Machine-learning estimates, not calculations

film of Nb5Te4 (110) (I4/m) on MgCl2 (0001) (P-3m1); ML-r2SCAN+rVV10 (remark: this method failed a lab check: work of separation); work of separation: 0.14 J/m²